Estimated by a model fitted to DFT

Crystal & Space group & Case & Theory & Result \\
\hline
zinc-blende CdTe & - & Mn on interstitial sites, q = +3 & ML-estimated r2SCAN & kinetic barrier to long-range diffusion 0.75 eV \\
ZrO2 & - & interstitial S atoms carrying total charge 0, monoclinic & ML-HSE06 & activation energy for migration 1.77 eV \\
GeO2 & P3121 & interstitial N, q = -3, α-quartz & ML-r2SCAN & kinetic barrier to long-range diffusion 1.57 eV \\
WSe2 & - & -1 state of As on interstitial sites, bulk 2H & estimated HSE06 & diffusion barrier 1.1 eV \\
fcc Au & - & Cu_Au + V_Au complex & ML-estimated r2SCAN & migration barrier 0.45 eV \\
Si3N4 & - & interstitially diffusing Sn with charge +1, β-phase & estimated r2SCAN & migration barrier 0.16 eV \\
SiC & P63mc & vanadium migration by the interstitial mechanism, 4H, charge +1 & ML-estimated r²SCAN & migration barrier 3.11 eV \\
In2O3 & - & Ge atom at an interstitial site [0], bixbyite & ML-HSE06 & long-range migration barrier 1.04 eV \\
rock-salt TiC & - & O_C + V_C complex & ML-estimated r2SCAN & migration energy 3.69 eV \\
rhombohedral LaAlO3 & - & Au interstitial in charge state +1 & ML-estimated r2SCAN & activation energy for migration 1.21 eV \\
zircon, ZrSiO4 & - & S on O moving with a neighbouring V_O, q = +2 & ML-estimated r2SCAN & migration energy 2.36 eV \\
La2O3 & P-3m1 & Pd interstitial in the +2 charge state, hexagonal & ML-predicted r2SCAN & migration enthalpy 1.5 eV \\
ZnTe & - & diffusing Au interstitials in charge state -1, zinc-blende & ML-estimated r2SCAN & rate-limiting migration barrier 0.7 eV \\
SiO2 & P3221 & Be_i(0), α-quartz & ML-predicted r2SCAN & kinetic barrier to long-range diffusion 1.32 eV \\
CaF2 & - & mobile interstitial Ga in charge state -1, fluorite-type & ML-estimated r2SCAN & activation energy for migration 0.76 eV \\
wurtzite BeO & - & C(i) [0] & ML-estimated HSE06 & kinetic barrier to long-range diffusion 1.74 eV \\